## AgBi4F13 (space group I-4)
ML-DFT-r2SCAN results
total (electronic + ionic) dielectric constant: 29.2

## Ba5Ag2As2S (space group No. 12)
ML-r²SCAN and r²SCAN+rVV10 results
total (electronic + ionic) dielectric constant: 17.8

## Ca4OF6 (space group No. 186)
ML-r²SCAN and r²SCAN+rVV10 results
total (electronic + ionic) dielectric constant: 8.1

## GeAs2Se3 (space group P41212)
ML-r²SCAN and r²SCAN+rVV10 results
total (electronic + ionic) dielectric constant: 10.4

## Li3Cd2NbO6 (space group No. 70)
ML-r²SCAN+rVV10 results
total (electronic + ionic) dielectric constant: 35.3

## SnC2O4 (space group C2/c)
ML-r²SCAN and r²SCAN+rVV10 results
total (electronic + ionic) dielectric constant: 10.3

## VAs4P9Ru4 (space group No. 10)
ML-DFT-r2SCAN results
total (electronic + ionic) dielectric constant: 28.0

## SrNiO2 (space group No. 33)
ML-DFT-r2SCAN results
total (electronic + ionic) dielectric constant: 11.1

## Cs2RbAlF6 (space group R-3m)
ML-DFT-r2SCAN results
total (electronic + ionic) dielectric constant: 6.9

## Zr3N4 (space group No. 186)
ML-DFT-r2SCAN results
total (electronic + ionic) dielectric constant: 53.7

## Fe7PoTeI5Br5 (space group No. 2)
ML-r²SCAN+U+rVV10 and HSE06 results
total (electronic + ionic) dielectric constant: 7.5

## Co6O9(BO3)La (space group No. 174)
ML-DFT-r2SCAN results
total (electronic + ionic) dielectric constant: 12.9

## Na2Pt(SH)6 (space group P43212)
ML-r²SCAN and r²SCAN+rVV10 results
total (electronic + ionic) dielectric constant: 6.6

## MgTiN2 (space group No. 62)
ML-DFT-r2SCAN results
total (electronic + ionic) dielectric constant: 47.4

## Sr2SiSe4 (space group No. 2)
ML-r²SCANh results
total (electronic + ionic) dielectric constant: 11.9

## Sr2Mn5Ni7O14 (space group No. 148)
ML-r²SCAN+U and HSE06 results
total (electronic + ionic) dielectric constant: 16.6

## As2TeSe2 (space group No. 160)
ML-r²SCAN and r²SCAN+rVV10 results
total (electronic + ionic) dielectric constant: 197

## Sc2Cr3S12 (space group C2/m)
ML-DFT-r2SCAN results
total (electronic + ionic) dielectric constant: 15.7

## kagome-staircase Ni3V2O8
ML-r²SCAN+rVV10 results
total (electronic + ionic) dielectric constant: 9.6

## MgAl2SnN4 (space group No. 31)
ML-DFT-r2SCAN results
total (electronic + ionic) dielectric constant: 8.8

## HgZnSnS4 (space group No. 82)
ML-DFT-r2SCAN results
total (electronic + ionic) dielectric constant: 11.3

## MnP2O7 (space group No. 2)
ML-DFT-r2SCAN results
total (electronic + ionic) dielectric constant: 8.8

## ScV(P2O7)2 (space group No. 1)
ML-r²SCAN+U and HSE06 results
total (electronic + ionic) dielectric constant: 11.6

## BaBi2O4 (space group No. 180)
ML-r²SCAN+rVV10 results
total (electronic + ionic) dielectric constant: 14.4